* V₃Sn in P4/mmm: ML-DFT-r2SCAN imaginary part of the relative permittivity at 633 nm 25.9
* Au₂Zn₃ in P3̄m1: ML-DFT-r2SCAN imaginary part of the relative permittivity at 633 nm 16.3
* BaSr₂Al₁₂Ge₆ in R3̄: ML-DFT-r2SCAN imaginary part of the relative permittivity at 633 nm 30.9
* SrRh₄B₄ in C2/m: ML-DFT-r2SCAN imaginary part of the relative permittivity at 633 nm 18.9
* CaRhCu₄In₂ in R3̄m: ML-DFT-r2SCAN imaginary part of the relative permittivity at 633 nm 13.5
* TbAu₃In₂ in P6₃/mmc: ML-DFT-r2SCAN imaginary part of the relative permittivity at 633 nm 22.4
* SrLaPd in P2₁/c: ML-DFT-r2SCAN imaginary part of the relative permittivity at 633 nm 11.5
* Ca₄P₃ in I4̄3d: ML-r2SCAN+rVV10 imaginary part of the relative permittivity at 633 nm 0.1
* Co2Al2Si in Pmmn: ML-DFT-r2SCAN imaginary part of the relative permittivity at 633 nm 11.1
* HfSn₃ in I4/mmm: ML-DFT-r2SCAN imaginary part of the relative permittivity at 633 nm 33.7
* Ni₁₂B₃P in P1: ML-DFT-r2SCAN imaginary part of the relative permittivity at 633 nm 19.5
* IrV2Ga4 in I4/mmm: ML-DFT-r2SCAN imaginary part of the relative permittivity at 633 nm 21.2
* LaCo₂GeTe₄Rh₃ in P6̄m2: ML-DFT-r2SCAN imaginary part of the relative permittivity at 633 nm 20.3
* Sc₄Rh₂Ni in R3̄m: ML-DFT-r2SCAN imaginary part of the relative permittivity at 633 nm 15.5
* Y₆SnTe₃S₂ in P4̄2m: ML-r2SCAN+rVV10 imaginary part of the relative permittivity at 633 nm 7.8
* Sc2ZnHfP4 in P2/m: ML-DFT-r2SCAN imaginary part of the relative permittivity at 633 nm 16.4